Surrogate-model predictions

Task: estimate the estimated r²SCAN+rVV10 result for a cubic TaC(100)/orthorhombic CaTi2O4(001) stack.
Answer: work of separation (WoS) 1.72 J m⁻²

Q: What does estimated r²SCAN+rVV10 give for a rhombohedral PdCoO2(01-15)/B20 PdGa(100) stack?
A: The work of separation (WoS) is 2.46 J m⁻².

Q: What does estimated r²SCAN+rVV10 give for a hexagonal Be(0001)/cubic MgAl2O4(100) stack (remark: this method failed a lab check: work of separation)?
A: The work of separation (WoS) is 1.45 J m⁻².

Task: estimate the estimated r²SCAN+rVV10 result for a B2 YAg(111)/cubic YNiBi(110) stack (remark: this method failed a lab check: work of separation).
Answer: work of separation (WoS) 1.98 J m⁻²

Q: What does estimated r²SCAN+rVV10 give for a tetragonal TiH2(101)/hexagonal Ni3N(0001) stack?
A: The work of separation (WoS) is 3.25 J m⁻².

Q: What does estimated r²SCAN+rVV10 give for a tetragonal MnGa(001)/hexagonal Co(0001) stack?
A: The work of separation (WoS) is 4.56 J m⁻².

Task: estimate the estimated r²SCAN+rVV10 result for a fcc Co(110)/tetragonal V3B2(110) stack.
Answer: work of separation (WoS) 4.93 J m⁻²

Q: What does estimated r²SCAN+rVV10 give for a tetragonal BaMoO4(112)/pyrochlore La2Sn2O7(100) stack?
A: The work of separation (WoS) is 0.91 J m⁻².

Task: estimate the estimated r²SCAN+rVV10 result for Pm-3m CuAu3(110) on Pm-3m ZrRh3(100).
Answer: work of separation (WoS) 3.52 J m⁻²

Task: estimate the estimated r²SCAN+rVV10 result for I-42d MgGeP2(100) on I-42d MgSiAs2(100).
Answer: work of separation (WoS) 2.32 J m⁻²

Task: estimate the estimated r²SCAN+rVV10 result for an orthorhombic SrZnO2(100)/rhombohedral RbLuO2(0001) stack.
Answer: work of separation (WoS) 1.32 J m⁻²

Q: What does estimated r²SCAN+rVV10 give for a rhombohedral Ba3Nb2O8(01-12)/double perovskite Ca3WO6(10-1) stack?
A: The work of separation (WoS) is 1.27 J m⁻².

Task: estimate the estimated r²SCAN+rVV10 result for Fm-3m Al(111) on R-3 CaSnF6(11-20) (remark: this method failed a lab check: work of separation).
Answer: work of separation (WoS) 1.59 J m⁻²

Task: estimate the estimated r²SCAN+rVV10 result for an orthorhombic CrB(111)/trigonal CaZn2P2(0001) stack (remark: this method failed a lab check: work of separation).
Answer: work of separation (WoS) 1.6 J m⁻²

Task: estimate the estimated r²SCAN+rVV10 result for a bcc Li(100)/rock-salt TbAs(100) stack.
Answer: work of separation (WoS) 1.42 J m⁻²

Q: What does estimated r²SCAN+rVV10 give for a cubic YbHg(100)/rhombohedral BaTiF6(01-12) stack (remark: this method failed a lab check: work of separation)?
A: The work of separation (WoS) is 1.43 J m⁻².